Surrogate-model predictions

formula  symmetry  case  theory  result
wurtzite GaN  P63mc  N monovacancy and Na substituting for Ga side by side  surrogate HSE06  energy released by the reaction Na_Ga(0) + v_N(+1) → Na_Ga–v_N(+1) 3.04 eV
diamond (C)  -  defect pair of substitutional Si and an interstitial vanadium atom  ML-estimated DFT-HSE06  E$_b$ (energy cost of separating the pair) for Fermi level at the valence band maximum 0.28 eV
Hf0.5Zr0.5O2 in hafnia's polar orthorhombic form, with Hf and Zr in alternate (001) planes  -  Cd on the Hf sublattice paired with Br at a site normally held by O at nearest-neighbour distance  ML-estimated HSE06  energy released by the reaction Br_O(+1) + Cd_Hf(-2) → Br_O–Cd_Hf(-1) 1.12 eV
4H-SiC  -  1NN complex of Cl occupying one Si site with interstitial Na  estimated HSE06  neutral binding energy 2.09 eV